Surrogate-model predictions

ML-predicted HSE run on diamond cubic silicon (Fd-3m, #227), complex formed by a substitutional Sn impurity and a substitutional O impurity (remark: shallow levels aren't counted) finished: (2+/+) double donor level above the valence band = 0.21 eV
ML-estimated HSE run on cubic yttria (Ia-3, #206), complex formed by an O vacancy defect and In on the Y site (remark: shallow levels aren't counted) finished: (2-/3-) triple acceptor level above the valence band = 5.64 eV
ML-estimated HSE run on monoclinic zirconium dioxide, complex formed by W on the Zr site and Ba on the Zr site (remark: shallow levels aren't counted) finished: (0/-) acceptor level above the valence band = 3.44 eV
estimated HSE run on theta-aluminum oxide, complex formed by F on the O site and antisite Al on the O sublattice (remark: shallow levels aren't counted) finished: (6+/4+) transition level above the valence band = 1.55 eV
ML-HSE run on baddeleyite-type hafnia, complex formed by Zr on the Hf site and Fe on the Hf site (remark: shallow levels aren't counted) finished: (-/2-) double acceptor level above the valence band = 3.38 eV
estimated HSE run on 2H-MoS2 (P63/mmc), Be on Mo's site next to interstitial F (remark: shallow levels aren't counted) finished: (-/2-) double acceptor level above the valence band = 0.86 eV
surrogate HSE run on 3C-gallium phosphide, complex formed by an interstitial Cu atom and N on the P site (remark: shallow levels aren't counted) finished: (+/-) transition level above the valence band = 1.76 eV
ML-HSE run on bixbyite indium(III) oxide (Ia-3, #206), complex formed by an interstitial F atom and an interstitial Cl atom (remark: shallow levels aren't counted) finished: (+/0) donor level above the valence band = 0.59 eV